1. intermetallic AgFe$_{2}$Zn (I4/mmm): ML-r²SCAN hydrostatic bulk modulus 126 GPa